Rough figures, taken from calculations and perturbed at random.

Density functional theory with approximate r2SCAN+rVV10 with HSE06 band edges puts the barrier height Φ_Bn for Ta3Al2C(100) on Si2CN4(100) (remark: this method failed a lab check: a barrier's change between two metals on one substrate) at 2.3 eV.
The approximate DFT-r2SCAN data give the relative energy of an interstitial in the bulk of In0.5Ga0.5As (main interface site as zero) for the fluorine interstitial at the interface between In0.5Al0.5As and the In0.5Ga0.5As(001) substrate (1.44×10¹⁴ per cm²) as about 0.7 eV.
With the approximate DFT-r2SCAN functional, the 3D migration barrier for Zr_i diffusion in zincblende ZnS (F-43m, q=+2) works out to about 1.11 eV.
The approximate DFT-HSE06 data give the dopant energy at the interface relative to that in bulk Si0.5Ge0.5 for Ga in place of Ge or Si at the interface of Si0.5Ge0.5 on Si(111) (1.95×10¹⁴ per cm²) (remark: the alloy is an ordered stand-in) as about 0.02 eV.
The binding energy of the complex (isolated defects minus complex) for neutral pair from neutral constituents obtained with approximate DFT-HSE06 for C on O's site next to interstitial H in monoclinic HfO2 (P21/c) is about 4.2 eV.
The entry for the O-As pair (O_i–As_Ge) in α-Ge records the approximate DFT-HSE06 binding energy of the complex (isolated defects minus complex) for neutral pair from neutral constituents as about -0.07 eV.
Next is the Al0.5Ga0.5N/Al0.625Ga0.375N heterojunction, pseudomorphic on Al0.5Ga0.5N(0001) (remark: this method failed a lab check: barrier for holes), where approximate HSE06 + spin-orbit coupling puts the VBO (Al0.5Ga0.5N relative to Al0.625Ga0.375N) at about -0.12 eV.
For reference, the approximate r2SCAN+rVV10 with HSE06 band edges CBO (Mo0.25W0.75S2 relative to ZrSeS) for a bilayer with Mo0.25W0.75S2 on top of ZrSeS is about 0.9 eV.
Applied to the F-La pair (F_i–La_Ca) in CaF2 (Fm-3m), approximate DFT-HSE06 gives the binding energy of the complex (isolated defects minus complex) for neutral pair from neutral constituents as about 7.65 eV.
When B substituting for Al, Ga or In at the In0.5Al0.5P/In0.5Ga0.5P(001) interface (1.55×10¹⁴ per cm²) is treated with approximate DFT-HSE06, the dopant energy at the interface relative to that in bulk In0.5Al0.5P is -0.02 eV.
The approximate DFT-r2SCAN result for the solute energy difference (germanium interior minus silicon interior) of the F interstitial at the interface between Ge and the Si(110) substrate (1.59×10¹⁴ per cm²) is about 0.01 eV.
Applied to Fm-3m NaH(100) on C2/m Lu2Si2O7(110), approximate r2SCAN+rVV10 with HSE06 band edges gives the CBO (NaH relative to Lu2Si2O7) as about 0.58 eV.
Turning to the vacancy-Hf pair (Va_La–Hf_Al) in rhombohedral LaAlO3 (R-3c) (remark: the host may rearrange around Hf_Al–v_La(0)), the approximate DFT-HSE06 binding energy of the complex (isolated defects minus complex) for neutral pair from neutral constituents amounts to 5.9 eV.
Our approximate DFT-r2SCAN estimate of the E_m in the (0 0 1) plane for Ni_i diffusion in rhombohedral LiTaO3 (R3c, q=+2, unpaired electrons: 2) is 2.18 eV.
For the metastable charge-state transition level (+4/+3) under the CBM for the H-N pair (H_i–N_O) in β-Ga2O3 (C2/m), the approximate DFT-HSE06 value is 3.8 eV.
